Surrogate-model predictions

ML-predicted DFT-HSE06 gives gallium incorporated on the phosphorus sublattice next to beryllium incorporated on the indium sublattice in zinc-blende indium(III) phosphide (F-43m) a complex binding energy (energy cost of separating the pair) for E_F at the VBM of 1.99 eV.

surrogate DFT-HSE06 predicts that silicon incorporated on the tin sublattice next to aluminum incorporated on the tin sublattice in rutile stannic oxide has a complex binding energy (energy cost of separating the pair) for Al_{Sn}× + Si_{Sn}× → (Al_{Sn}-Si_{Sn})× of 0.51 eV.

surrogate DFT-HSE06 predicts that a cobalt interstitial defect next to sodium incorporated on the silicon sublattice in zircon (ZrSiO4) (remark: shallow levels aren't counted) has an ε(2+/+) − E_v of 0.98 eV.

estimated DFT-HSE06 gives interstitial F next to interstitial Fe in zinc-blende GaP (F-43m) a complex binding energy (energy cost of separating the pair) for F_{i}× + Fe_{i}• → (F_{i}-Fe_{i})• of 0.56 eV.

ML-estimated DFT-HSE06 gives B on Al's site next to S on O's site in theta-Al2O3 (C2/m) a complex binding energy (energy cost of separating the pair) for B_{Al}• + S_{O}•• → (B_{Al}-S_{O})••• of 1.33 eV.

ML-estimated DFT-HSE06 gives Ge on Si's site next to Y on Si's site in alpha-quartz SiO2 (P3221) a complex binding energy (energy cost of separating the pair) for neutral defects of 0.16 eV.

ML-estimated DFT-HSE06 predicts that Cd on Zr's site next to W on Zr's site in monoclinic ZrO2 (P21/c) (remark: shallow levels aren't counted) has an ε(+/0) − E_v of 0.8 eV.

surrogate DFT-HSE06 gives lanthanum incorporated on the carbon sublattice next to chlorine incorporated on the carbon sublattice in 4H-carborundum a complex binding energy (energy cost of separating the pair) for Cl_{C}••• + La_{C}• → (Cl_{C}-La_{C})•••• of -0.19 eV.

ML-estimated DFT-HSE06 gives vacancy-assisted diffusion of substitutional chlorine on oxygen sites in wurtzite beryllia (+3 charge state) a migration barrier of 2.68 eV.

surrogate DFT-HSE06 gives sodium incorporated on the hafnium sublattice next to lutetium incorporated on the hafnium sublattice in polar orthorhombic hafnium dioxide (Pca2_1) (remark: shallow levels aren't counted) an ε(0/-) − E_v of 0.97 eV.

ML-predicted DFT-HSE06 gives fluorine incorporated on the sulfur sublattice next to silver incorporated on the molybdenum sublattice in molybdenite (molybdenum(IV) sulfide) (P6_3/mmc) a complex binding energy (energy cost of separating the pair) for E_F at the CBM of 1.45 eV.

ML-predicted DFT-HSE06 gives Ga on In's site next to Lu on In's site in bixbyite In2O3 (Ia-3) (remark: shallow levels aren't counted) an ε(+/0) − E_v of 0.35 eV.

ML-estimated DFT-HSE06 predicts that fluorine incorporated on the oxygen sublattice next to beryllium incorporated on the tin sublattice in tetragonal stannous oxide has a complex binding energy (energy cost of separating the pair) for neutral defects of 0.59 eV.

ML-estimated DFT-HSE06 predicts that a native titanium interstitial next to tantalum incorporated on the titanium sublattice in anatase (titania) (remark: shallow levels aren't counted) has an ε(4+/3+) − E_v of 3.26 eV.

ML-DFT-r2SCAN predicts that migration of the antimony interstitial in bixbyite scandium(III) oxide (+3 charge state) has a migration barrier of 1.83 eV.

ML-predicted DFT-HSE06 gives a substitutional zinc atom next to a substitutional indium atom in diamond cubic elemental silicon a complex binding energy (energy cost of separating the pair) for In_{Si}× + Zn_{Si}× → (In_{Si}-Zn_{Si})× of 1.47 eV.